Calculated results with some random noise added

We ran approximate HSE06 on C occupying one Ga site with P on the N sublattice as its nearest neighbour in wurtzite GaN (remark: C_Ga–P_N(+5) may not be converged; C_Ga–P_N(+1) can rearrange into a lower defect; C_Ga–P_N can rearrange into a lower defect) and found that its +5/+1 level, VBM-referenced is 0.47 eV.
We ran approximate HSE06 on a Si atom occupying a Hf site beside a Si atom occupying a Hf site in HfSiO4 in I41/amd and found that its thermodynamic +3/+2 level above the valence band is 0.28 eV.
We ran approximate HSE06 on the nearest-neighbour pair of the In_Hf substitutional defect and the Cu interstitial in monoclinic HfO2 in P21/c and found that its ε(+2/+1) above the valence band maximum is 0.67 eV.
When the Ga_Al-N_i pair in wurtzite AlN is calculated with approximate HSE06, the transition level for +1/0 relative to the VBM is 2.79 eV.
When interstitial C next to interstitial N in diamond cubic Si in Fd-3m is calculated with approximate HSE06, the thermodynamic 0/-1 level above the valence band is 0.94 eV.
When a complex of P on the In sublattice and Cd substituting for In at nearest-neighbour separation in zinc-blende InP is calculated with approximate HSE06, the ε(+1/0) referenced to the valence band edge is 1.15 eV.
We ran approximate HSE06 on an Al atom occupying a La site next to Hf substituting for La in hexagonal La2O3 in P-3m1 and found that its E(+1/-1) − E_VBM is 4.72 eV.
We ran approximate HSE06 on N occupying one O site paired with substitutional Si on the Y site at nearest-neighbour distance in cubic Y2O3 in Ia-3 and found that its (+1/0) level measured from the valence band maximum is 2.52 eV.